# Estimates from a network trained on simulations for possibly hypothetical materials

With ML-HSE06, we obtain for Pt vacancy in MnPt3O6 [Cmmm] (remark: further charges may be stable) a charge-state transition level (0/-1) referenced to the VBM of 0.06 eV.

With ML-HSE06, we obtain for a Si substitutional on Sb (SiSb) in Ca$_{4}$Sb$_{2}$O [I4/mmm] (remark: further charges may be stable) a charge-state transition level (0/-1) referenced to the VBM of 0.34 eV.